Estimated by a model fitted to DFT

| Compound | Symmetry | System | Theory | Result |
|---|---|---|---|---|
| cubic germanium (Ge) | Fd-3m | interstitial vanadium diffusion, diamond-cubic, neutral | ML-r2SCAN | migration barrier 0.93 eV |
| ZrO2 | - | Mg_i carrying total charge +2, tetragonal | ML-r2SCAN | activation energy for migration 2.11 eV |
| HfZrO4 | - | Ar on interstitial sites with charge 0, ordered ferroelectric | estimated r2SCAN | rate-limiting migration barrier 1.57 eV |
| cubic BN | - | Pt_int in the +2 charge state | ML-estimated r2SCAN | kinetic barrier to long-range diffusion 2.05 eV |
| LaAlO3 | R-3c | interstitial S atoms in the 0 charge state, rhombohedral | surrogate r2SCAN | diffusion barrier 1.25 eV |
| ZnSe | - | Te substituting Se and migrating via a Se vacancy, q = -2, zinc-blende | ML-estimated r2SCAN | hopping barrier for long-range diffusion 2.77 eV |
| GaP | F-43m | vacancy-assisted W on Ga sites (with V_Ga) in the 0 charge state, zinc-blende | ML-estimated HSE06 | hopping barrier for long-range diffusion 2.51 eV |
| GaSb | F-43m | migration of interstitial S, zinc-blende, charge 0 | surrogate r2SCAN | long-range migration barrier 0.79 eV |
| Si2N2O | Cmc21 | diffusing Ag interstitials, q = -1, orthorhombic | surrogate r2SCAN | hopping barrier for long-range diffusion 0.55 eV |
| SnO | - | interstitial Si, q = -2, tetragonal | estimated r2SCAN | kinetic barrier to long-range diffusion 0.85 eV |
| TiC | Fm-3m | W_C–V_C complex, rock-salt | ML-r2SCAN | kinetic barrier to long-range diffusion 4.76 eV |
| C | Fd-3m | Co_int(+2), diamond-cubic | ML-r2SCAN | energy barrier for diffusion (excluding formation) 1.29 eV |
| CoSi2 | Fm-3m | lanthanum migration by the vacancy mechanism, fluorite-type, on Co's site, paired with a vacancy of Co | ML-estimated r2SCAN | long-range migration barrier 2.85 eV |
| SiC | P63mc | S hopping via vacancies, 4H, on Si's site, paired with a vacancy of Si, charge +2 | ML-estimated HSE06 | energy barrier for diffusion (excluding formation) 6.39 eV |
| Y2O3 | - | 0 state of S substituting O and migrating via a O vacancy, bixbyite | ML-estimated r2SCAN | migration enthalpy 2.4 eV |
| BeO | - | C_O + V_O complex carrying total charge -2, wurtzite | surrogate HSE06 | long-range migration barrier 5.23 eV |